TiN contact to InAlP2(001) by ML-DFT-r2SCAN → interfacial energy γ 1.5 J m-2
ScPd contact to 6H-SiC(0001) by ML-r2SCAN with HSE06 band edges (remark: this method failed a lab check) → n-type SBH 1.1 eV
TaLi5 (space group Cmmm), (100) surface by ML-DFT-r2SCAN → work function φ 3.0 eV
hexagonal InGaO3(0001)/hexagonal ScAl3C3(0001) heterojunction by ML-r2SCAN+rVV10 with HSE06 band edges → VBO (film − the substrate) -4.0 eV